Surrogate-model predictions

polar orthorhombic HfO2, Si-on-O substitution and In on the Hf sublattice side by side
functional: estimated HSE06
fixed-charge binding energy for In_Hf(-1) + Si_O(-1) → In_Hf–Si_O(-2): 0.31 eV

HfZrO4 [Pc], Cu on Zr's site next to a vacancy of Zr, an ordered alloy
functional: surrogate HSE06
binding energy of the complex formed via Cu_Zr(-1) + v_Zr(-1) → Cu_Zr–v_Zr(-2): 1.15 eV

θ-Al2O3, Mg on the Al site paired with a Nb_Al substitution
functional: ML-HSE06
pair binding energy (Mg_Al(-1) + Nb_Al(+1) → Mg_Al–Nb_Al(0)): 0.63 eV

wurtzite GaN [P63mc], single Mo atom replacing Ga directly beside substitutional Ti on the Ga site
functional: estimated HSE06
neutral binding energy: 0.41 eV